Surrogate-model predictions for real and hypothetical materials

RaTa(ScO4)2 [C2/m], Ra migration by the interstitial mechanism, charge: 2, path: the easiest; ML-r²SCAN on a learned potential's paths; migration energy: 0.9 eV
Ti<sub>2</sub>GaC [P6<sub>3</sub>/mmc, #194], carbon diffusion via vacancies, path: the easiest; ML-r²SCAN on a learned potential's paths; migration energy: 3.5 eV
InAl<sub>3</sub>As<sub>4</sub> [P-43m, #215], migration of the aluminum interstitial, ion charge: 3, path: the easiest; ML-r²SCAN on a learned potential's paths; migration energy: 1.4 eV
MnSn<sub>12</sub> [Im-3, #204], migration of the tin interstitial, path: the easiest; ML-r²SCAN on a learned potential's paths; migration energy: 0.3 eV
V2S5 [C2/c], S migration by the vacancy mechanism, charge: -2, path: the easiest; ML-HSE06 on a learned potential's paths; migration energy: 0.7 eV
LaTiO3 [Pnma], Ti migration by the vacancy mechanism, charge: 2, path: the easiest; ML-HSE06 on a learned potential's paths; migration energy: 1.9 eV
Rb2Zn2CdO4 [P4/nmm], O migration by the interstitial mechanism, charge: -2, path: the easiest; ML-HSE06 on a learned potential's paths; migration energy: 1.0 eV
ScPtAs [F-43m, #216], scandium diffusion via vacancies, path: the easiest; ML-r²SCAN on a learned potential's paths; migration energy: 2.2 eV
Mn2Cr4W3O15 [P1], O migration by the vacancy mechanism, charge: 2, path: the easiest; ML-r²SCAN+U on a learned potential's paths; migration energy: 1.1 eV
Hf<sub>15</sub>ReO<sub>32</sub> [P1, #1], migration of the oxygen interstitial, ion charge: 1, path: the easiest; ML-HSE06 on a learned potential's paths; migration energy: 1.1 eV
Na<sub>2</sub>SiS<sub>3</sub> [Cmc2<sub>1</sub>, #36], sodium diffusion via vacancies, ion charge: 1, path: the easiest; ML-r²SCAN on a learned potential's paths; migration energy: 0.3 eV
Ti<sub>3</sub>SnO<sub>8</sub> [P2, #3], oxygen diffusion via vacancies, ion charge: -2, path: the easiest; ML-r²SCAN on a learned potential's paths; migration energy: 1.4 eV
BaCa<sub>2</sub>O<sub>3</sub> [R-3, #148], oxygen diffusion via vacancies, ion charge: -2, path: the easiest; ML-HSE06 on a learned potential's paths; migration energy: 0.8 eV
NaBa4Pu3O12 [C2/m], O migration by the vacancy mechanism, charge: -2, path: the easiest; ML-r²SCAN+U on a learned potential's paths; migration energy: 0.6 eV
MnV2O6 [C2/c], O migration by the vacancy mechanism, charge: -2, path: the easiest; ML-HSE06 on a learned potential's paths; migration energy: 0.6 eV
BaGa<sub>2</sub>GeTe<sub>5</sub> [Pc, #7], barium diffusion via vacancies, ion charge: 2, path: the easiest; ML-HSE06 on a learned potential's paths; migration energy: 1.3 eV
FeP2O6 [Pbcn], O migration by the vacancy mechanism, charge: -2, path: the easiest; ML-r²SCAN+U on a learned potential's paths; migration energy: 0.9 eV
hafnium monosilicide (HfSi) [Pnma, #62], migration of the silicon interstitial, path: the easiest; ML-r²SCAN on a learned potential's paths; migration energy: 0.9 eV
CaNb2O6 [Pnma], Ca migration by the vacancy mechanism, charge: 2, path: the easiest; ML-r²SCAN on a learned potential's paths; migration energy: 3.0 eV
ruthenium monosilicide (RuSi) [Cmcm, #63], migration of the silicon interstitial, path: the easiest; ML-r²SCAN on a learned potential's paths; migration energy: 1.0 eV
zinc fluoride (ZnF<sub>2</sub>) [P4<sub>2</sub>/mnm, #136], zinc diffusion via vacancies, ion charge: 2, path: the easiest; ML-r²SCAN on a learned potential's paths; migration energy: 0.8 eV
Ag<sub>3</sub>Sc<sub>5</sub>O<sub>12</sub> [Ia-3d, #230], silver diffusion via vacancies, ion charge: 3, path: the easiest; ML-HSE06 on a learned potential's paths; migration energy: 1.3 eV
Al<sub>9</sub>Ga<sub>4</sub>Sb<sub>13</sub> [Pnma, #62], migration of the aluminum interstitial, ion charge: 3, path: the easiest; ML-HSE06 on a learned potential's paths; migration energy: 0.7 eV
GeSi [R-3m, #166], silicon diffusion via vacancies, path: the easiest; ML-HSE06 on a learned potential's paths; migration energy: 0.6 eV
LaY<sub>3</sub>Te<sub>6</sub> [P2<sub>1</sub>/m, #11], lanthanum diffusion via vacancies, ion charge: 3, path: the easiest; ML-HSE06 on a learned potential's paths; migration energy: 1.4 eV
Ba<sub>6</sub>AuIn<sub>2</sub> [P4<sub>2</sub>/mnm, #136], migration of the barium interstitial, path: the easiest; ML-r²SCAN on a learned potential's paths; migration energy: 0.2 eV
Ba<sub>2</sub>Sr<sub>3</sub>O<sub>5</sub> [P-1, #2], oxygen diffusion via vacancies, ion charge: -2, path: the easiest; ML-HSE06 on a learned potential's paths; migration energy: 0.9 eV
Fr<sub>2</sub>HgSe<sub>2</sub> [Pbam, #55], mercury diffusion via vacancies, ion charge: 1, path: the easiest; ML-r²SCAN+rVV10 on a learned potential's paths; migration energy: 0.7 eV
RuSn<sub>2</sub> [I4/mcm, #140], ruthenium diffusion via vacancies, path: the easiest; ML-r²SCAN on a learned potential's paths; migration energy: 1.9 eV
Mg<sub>2</sub>N [R-3m, #166], migration of the magnesium interstitial, path: the easiest; ML-r²SCAN+rVV10 on a learned potential's paths; migration energy: 0.6 eV
Ba2FeS3 [Pnma], Fe migration by the interstitial mechanism, charge: 2, path: the easiest; ML-HSE06 on a learned potential's paths; migration energy: 0.9 eV
NaGaSe<sub>2</sub> [I-42d, #122], migration of the gallium interstitial, ion charge: 1, path: the easiest; ML-r²SCAN on a learned potential's paths; migration energy: 0.4 eV